Estimated by a model fitted to DFT

Sn occupying one Hf site immediately neighbouring one Se atom in place of a host O atom in m-HfO2 was studied in ML-predicted HSE06 (remark: shallow levels aren't counted), where its ε(0/-2) above the valence band maximum equals 4.55 eV.